Estimates, from a fitted model

# ML-estimated E_g [eV]; ML-estimated atomic volume [Å³]; ML-estimated high-frequency dielectric constant; ML-estimated bulk modulus [GPa]; ML-estimated highest zone-center phonon frequency [cm⁻¹]
Li2Sn0.85Fe0.15SO6, 3.74 11.20 2.74 63 1200
Ag2NiSnSe4, 0.85 24.2 11.6 44.6 250
cesium tetragermanate, 4.62 15.53 3.02 73 940
K2In2GeSe6, 2.30 30.2 5.1 18.5 300
Eu3Sb3.3As0.7S9, 1.29 25.0 7.8 38.2 360
Li5GaS4, 3.92 17.03 4.19 43.1 460
H0.02K1.98Ta15O32, 0.35 12.49 7.4 160 820
praseodymium titanate (Fd-3m), 3.38 12.42 5.1 183 760
ZnZr0.75Hf0.25N2, 2.44 12.18 7.4 174 710
ClNSe, 3.23 23.6 4.07 11.5 1200
Li2MnSi3Te8, 1.06 29.2 8.5 25.9 490
Mn1.6Hg0.4GeS4, 2.17 21.2 6.5 48.5 420
Cs0.5K0.5AuBr3, 1.45 33.7 9.5 16.0 240
Na9AlSb4, 1.08 29.2 7.1 23.7 300
Ni0.95Fe0.05O, 3.68 9.16 5.3 192 470
Lu2S4Zn, 2.75 22.7 5.4 77 350
CsOs2Sn2Br5Cl8, 1.73 29.5 3.92 13.0 370
Sn0.9In0.1Se (Pnma), 0.81 27.1 16.2 34.4 180
NaSbTeO6, 3.39 12.91 3.14 74 750
Y3BrO4, 5.70 16.80 3.66 97 600
Ru0.08Ti0.92SbI, 0.48 27.7 13.7 36.8 300
Ba3Ag2Se4, 2.18 29.3 6.2 42.9 170
MgGaGeN3, 3.73 11.76 4.58 167 790
Hg2SnS4, 1.91 24.1 7.2 38.3 360